Estimated by a model fitted to DFT

compound & method & remark & work of separation [J/m²] \\
\hline
Pm$\bar{3}$m SrTiO$_{3}$(100) covered by Fm$\bar{3}$m Ni(111) & ML-r²SCAN+rVV10 & this method failed a lab check: work of separation & 1.51 \\
I4$_{1}$/a AgTcO$_{4}$(001) covered by I4/mmm In(001) & ML-r²SCAN+rVV10 & this method failed a lab check: work of separation & 0.7 \\
Cmcm Zr$_{3}$AlN(001) covered by Pbcn Mo$_{2}$C(101) & ML-r²SCAN+rVV10 & - & 4.1 \\
P$\bar{3}$m1 MgO$_{2}$H$_{2}$(0001) covered by Fm$\bar{3}$m K$_{2}$Se(110) & ML-r²SCAN+rVV10 & - & 0.42 \\
Fm$\bar{3}$m InTe(111) covered by P6/mmm YSi$_{2}$(10$\bar{1}$0) & ML-r²SCAN+rVV10 & - & 1.01 \\
P6/mmm MgB2(0001) on I4/mcm Hf2Ge(112) & ML-r²SCAN+rVV10 & - & 5.03 \\
P2/c ScNbO$_{4}$(11$\bar{1}$) covered by Fm$\bar{3}$m CaO(100) & ML-r²SCAN+rVV10 & - & 0.85 \\
I4/m Nb5Se4(100) on Amm2 BaTiO3(010) & ML-r²SCAN+rVV10 & this method failed a lab check: work of separation & 0.54 \\
P63/mmc Cr2AlC(0001) on R-3m BaTiF6(01-12) & ML-r²SCAN+rVV10 & this method failed a lab check: work of separation & 1.18 \\
P4mm PbTiO$_{3}$(100) covered by P4/mmm MnPt(001) & ML-r²SCAN+rVV10 & this method failed a lab check: work of separation & 2.29 \\
I$\bar{4}$2m Cu$_{2}$CdGeSe$_{4}$(001) covered by P$\bar{4}$m2 AlInP$_{2}$(100) [zincblende (110)] & ML-r²SCAN+rVV10 & - & 0.57 \\
Fm$\bar{3}$m Co$_{2}$FeSi(111) covered by P6$_{3}$/mmc ScTe(10$\bar{1}$0) & ML-r²SCAN+rVV10 & - & 2.12 \\
I$\bar{4}$2d ZnSnSb$_{2}$(110) covered by P6$_{3}$/mmc AlTi$_{4}$N$_{3}$(0001) & ML-r²SCAN+rVV10 & this method failed a lab check: work of separation & 2.67 \\
Na (100) deposited on BaSnF₆ (112̄0) & ML-r²SCAN+rVV10 & this method failed a lab check: work of separation & 1.39 \\
PtCoO$_{2}$(11$\bar{2}$0) with a Li(110) overlayer & ML-r²SCAN+rVV10 & this method has passed no lab check, and failed one on pairs that react & 2.78 \\
Sn(100) on B-ended NbB2(0001) (aluminium diboride structure) & ML-r²SCAN+rVV10 & this method has passed no lab check, and failed one on pairs that react & 1.63 \\
P6$_{3}$/mmc PdTe(10$\bar{1}$0) covered by Pbam Y$_{4}$C$_{5}$(010) & ML-r²SCAN+rVV10 & - & 1.94 \\
Pm-3m BaNbO3(100) on Pm-3m NdCd(100) & ML-r²SCAN+rVV10 & - & 2.19 \\
R$\bar{3}$c Al$_{6}$Ge$_{5}$(10$\bar{1}$1) covered by P$\bar{6}$m2 MoC(11$\bar{2}$0) & ML-r²SCAN+rVV10 & this method failed a lab check: work of separation & 3.13 \\
Fd$\bar{3}$m ZnAl$_{2}$O$_{4}$(110) covered by Cmc2$_{1}$ Sr$_{2}$Nb$_{2}$O$_{7}$(010) & ML-r²SCAN+rVV10 & - & 1.2 \\
BaWO$_{4}$(001) with a Ce(111) overlayer & ML-r²SCAN+rVV10 & this method failed a lab check: a work of adhesion's change between two substrates & 1.17 \\
P-6m2 MoP(0001) on P-3m1 SrMg2N2(0001) & ML-r²SCAN+rVV10 & this method failed a lab check: work of separation & 1.56 \\
I$\bar{4}$ Cu$_{2}$ZnSnS$_{4}$(100) covered by Pa$\bar{3}$ CoS$_{2}$(100) & ML-r²SCAN+rVV10 & this method failed a lab check: work of separation & 0.57 \\
R-3m NaRhO2(10-14) on P-4m2 InGaSb2(112) [zincblende (110)] & ML-r²SCAN+rVV10 & - & 1.21 \\